Calculated results with some random noise added

[approximate HSE06] HfZrO4 [Pc], Al on Zr's site next to La on Hf's site, an ordered alloy (remark: the host may rearrange around Al_Zr–La_Hf(+2); the host may rearrange around Al_Zr–La_Hf(+1)): (+2/+1) defect level below the bottom of the conduction band = 4.98 eV
[approximate HSE06] quartz (SiO2) [P3221], defect pair of substitutional As on the Si site and an O-site vacancy (remark: the host may rearrange around As_Si–v_O(+2); As_Si–v_O(+2) may not be converged; the host may rearrange around As_Si–v_O(+1)): (+2/+1) defect level below the bottom of the conduction band = 7.25 eV
[approximate HSE06] ZnTe [F-43m], Al on Zn's site next to a vacancy of Te (remark: the host may rearrange around Al_Zn–v_Te(-1); Al_Zn–v_Te can rearrange into a lower defect): (+1/−1) defect level below the bottom of the conduction band = 1.1 eV
[approximate HSE06] quartz-type GeO2, defect pair of an O-site vacancy and an O-site vacancy (remark: v_O–v_O(+4) may not be converged; v_O–v_O(+2) may not be converged): (+4/+2) defect level below the bottom of the conduction band = 2.93 eV
[approximate HSE06] ZnO, defect pair of substitutional Sn on the Zn site and substitutional Sn on the Zn site (remark: at or just beyond a band edge in HSE06): (+2/0) defect level below the bottom of the conduction band = 0.05 eV
[approximate HSE06] AlN, defect pair of substitutional Y on the Al site and the N self-interstitial: (+2/+1) defect level below the bottom of the conduction band = 5.05 eV
[approximate HSE06] 4H-SiC, defect pair of substitutional Ga on the Si site and substitutional S on the C site (remark: at or just beyond a band edge in HSE06): (0/−1) defect level below the bottom of the conduction band = 0.07 eV
[approximate HSE06] alpha-Al2O3 [R-3c], C on Al's site next to C on Al's site: (+3/+2) defect level below the bottom of the conduction band = 7.63 eV